compound  symmetry  system  theory  remark  result
orthorhombic strontium gold tin fluoride (SrAuSnF₇)  Cmme  -  ML-r2SCAN meta-GGA  -  ΔE_f -2.76 eV/atom
amorphous Ta39Si38La23 oxynitride with 26% N  -  -  an ML model of a learned potential  -  mass density 5.84 g cm⁻³
TaMoN(001) (P4/nmm)/KN₃(001) (I4/mcm)  -  -  ML-r2SCAN+rVV10 with HSE06 band edges  this method failed a lab check  n-type Schottky barrier height 2.05 eV
tetragonal dysprosium indium bismuth selenide (Dy₂In₄Bi₂Se₃)  I4₁/amd  (111) facet  ML-r2SCAN+rVV10  -  work function 3.97 eV